crystal, symmetry, functional, result
Ba2Pd4Si3Ge, P-4m2, ML-r²SCAN, R(633 nm) 66.9 %
Y4NaTeSe2, P2/m, ML-r2SCAN+rVV10, "ε″ (interband, 0.75 eV) 31.2"
C8H20SiNO, P-1, ML-r2SCAN+rVV10 shifted to the HSE06 gap, index of refraction at 589 nm 1.60
Ta3Au2, I4/mmm, ML-r2SCAN+rVV10, minimum plasma frequency 3.16 eV